# ML estimates for known or invented materials (not first-principles results)

At the ML-r2SCAN+rVV10 level, Ta2CuLiTe4(100) surface [#82] shows a surface energy γ of 0.45 J m⁻².